Rough figures, taken from calculations and perturbed at random.

If you need the grain-boundary segregation free energy ΔG_seg for a solid solution of tellurium in rhodium at a temperature of 700 K, approximate r2SCAN gives -0.78 eV.
The Eb (Al_Zr[-] + Al_Zr[-] → (Al_Zr-Al_Zr)[2-], energy released on pairing) for the Al_Zr-Al_Zr associate in monoclinic ZrO2 (No. 14), according to approximate r2SCAN, is 0.05 eV.
Our approximate r2SCAN estimate of the energy to transfer the dopant from the Si0.75Ge0.25 interior to the interface for the Si/Si0.75Ge0.25(001) heterostructure with Pb replacing an interfacial Ge or Si atom (areal density 0.83 × 10¹⁴ cm⁻²) (remark: the alloy is an ordered stand-in) is about 0.0 eV.
With approximate r2SCAN+rVV10, the work of separation W_sep for a film of rhombohedral antimony telluride (0001) on tetragonal Zr3GeO8(001) is about 0.16 J/m^2.
